Calculated results with some random noise added

{"formula": "InGaZnO4", "sg": "P2/m", "case": "F on O's site next to N on O's site, an ordered alloy", "xc": "approximate HSE06", "remark": "F_O–N_O(+4) may not be converged; the host may rearrange around N_O(+3); N_O(+3) may not be converged", "binding energy (positive if they attract) (F_O(+1) + N_O(+3) → F_O–N_O(+4)) [eV]": -1.71}
{"formula": "HZO", "sg": "Pc, No. 7", "case": "Sc at the Hf position adjacent to Si at the Hf position, an ordered alloy", "xc": "approximate HSE06", "binding energy (positive if they attract) (Sc_Hf(-1) + Si_Hf(0) → Sc_Hf–Si_Hf(-1)) [eV]": 0.13}
{"formula": "4H-silicon carbide", "case": "Sc at the Si position adjacent to Ti at the Si position", "xc": "approximate HSE06", "binding energy (positive if they attract) (Fermi level at mid-gap) [eV]": 0.51}
{"formula": "monoclinic HfO2", "sg": "P21/c", "case": "Al on Hf's site next to Si on Hf's site", "xc": "approximate HSE06", "binding energy (positive if they attract) (between neutral defects) [eV]": 0.63}
{"formula": "A-type lanthana", "case": "native O interstitial adjacent to a native O interstitial", "xc": "approximate HSE06", "binding energy (positive if they attract) (O_i(-2) + O_i(-2) → O_i–O_i(-4)) [eV]": 1}
{"formula": "baddeleyite (zirconium dioxide)", "case": "C at the O position adjacent to Sr at the Zr position", "xc": "approximate HSE06", "remark": "C_O–Sr_Zr(+4) is lower with its parts further apart; the host may rearrange around C_O–Sr_Zr(+4); C_O–Sr_Zr(+4) may not be converged; C_O(+6) may not be converged", "binding energy (positive if they attract) (C_O(+6) + Sr_Zr(-2) → C_O–Sr_Zr(+4)) [eV]": 2.79}
{"formula": "diamond-cubic germanium", "sg": "Fd3̄m, No. 227", "case": "substitutional As dopant adjacent to a substitutional B dopant", "xc": "approximate HSE06", "binding energy (positive if they attract) (Fermi level at mid-gap) [eV]": 0.16}
{"formula": "rhombohedral LaAlO3", "sg": "R-3c", "case": "Si on Al's site next to Si on Al's site", "xc": "approximate HSE06", "binding energy (positive if they attract) (Fermi level at the conduction band's bottom) [eV]": -0.49}
{"formula": "diamond cubic Si", "sg": "Fd-3m", "case": "Bi on Si's site next to P on Si's site", "xc": "approximate HSE06", "binding energy (positive if they attract) (Fermi level at the conduction band's bottom) [eV]": 0.03}
{"formula": "2H-molybdenum disulphide", "case": "Se at the S position adjacent to Ti at the Mo position", "xc": "approximate HSE06", "binding energy (positive if they attract) (Fermi level at mid-gap) [eV]": -0.15}
{"formula": "wurtzite beryllium oxide", "sg": "P6₃mc, No. 186", "case": "B at the Be position adjacent to B at the Be position", "xc": "approximate HSE06", "binding energy (positive if they attract) (Fermi level at the valence band's top) [eV]": -0.43}
{"formula": "α-quartz silica", "case": "Al at the Si position adjacent to Al at the Si position", "xc": "approximate HSE06", "binding energy (positive if they attract) (between neutral defects) [eV]": 0.68}